Surrogate-model predictions for possibly hypothetical materials (not simulated directly).

| Compound | Space group | Functional | Highest polar longitudinal optical phonon frequency [cm⁻¹] |
|---|---|---|---|
| Sr₅Au₂O₈ | I4/mmm | ML-DFT (r2SCAN) | 607 |
| BaSrS₂ | Pnma | ML-r2SCAN and r2SCAN+rVV10 | 294 |